# Output of a DFT surrogate (not calculations)

Cs₂CuAgBr₄ (cesium copper silver bromide) (space group Fddd) by ML-DFT (r2SCAN) → atomic volume 35.1 A^3/atom
Hf4Cu2NiSe3S5 (space group P21/m) by ML-r2SCAN+rVV10 → imaginary part of the dielectric constant due to interband transitions at 1.5 eV 7.8
CuV2Ga4 (space group I4/mmm) by ML-DFT (r2SCAN) → largest sphere-integrated spin magnetic moment 1.62 μ_B
La₃YV₄O₁₆ (lanthanum yttrium vanadium oxide) (space group C222) by ML-DFT (r2SCAN) → sound velocity vT (shear mode) 2.99 km/s
Ce₃CuZnS₇ (cerium copper zinc sulfide) (space group P6₃), calculated at 300 K by ML-DFT (r2SCAN) → median mean free path of heat carriers 35.9 nm
Mg₃CaO₄ (magnesium calcium oxide) (space group P4̄m2), O self-interstitial, under the most favorable growth conditions for the defect by ML-r2SCAN+rVV10 with HSE06 band edges (remark: further charges may be stable) → defect formation energy ΔHD,q (q = 0, EF = EV) 2.00 eV
rhombohedral NaHoS₂ (101̄4) on cubic K₂Te (110) by ML-r2SCAN+rVV10 with HSE06 band edges (remark: 4f levels left out) → CBO (NaHoS₂ relative to K₂Te) -0.31 eV
La₂Ag₅Pd₅ intermetallic (space group Pmmm) by ML-DFT (r2SCAN) → imaginary part of the dielectric constant due to interband transitions at 1.25 eV 27.9
CuMnSe₂ (copper manganese selenide) (space group Cmmm) by ML-DFT (r2SCAN) → net magnetization 0.924 μB/atom
cubic CrN (100)/cubic ZnAl₂O₄ (110) interface by ML-r2SCAN+rVV10 → interfacial dipole shift -0.80 eV
Zr₄SiC₂ (space group P6₃/mmc) by ML-DFT (r2SCAN) → root-mean-square Fermi velocity 4.42 ×10⁵ m/s
cubic FeNi₃ (100)/rhombohedral NaRhO₂ (0001) interface by ML-r2SCAN+rVV10 → minimum distance across the interface d_min 2.84 Å
cubic LiBr (100)/cubic HfO₂ (111) interface by ML-r2SCAN+rVV10 → interfacial dipole shift 0.00 eV
Ba₈Fe₇BiP₇O₁₀ (space group P312) by ML-DFT (r2SCAN) → minimum plasma frequency 0.04 eV
CoCrO3 (space group R-3) by ML-r2SCAN+U → estimated rate of change of the minimum vertical gap with the natural logarithm of volume -0.28 eV
AlCuP₂ (aluminum copper phosphide) (space group P3̄m1) by ML-DFT (r2SCAN) → reflectance at a wavelength of 450 nm 44.2 %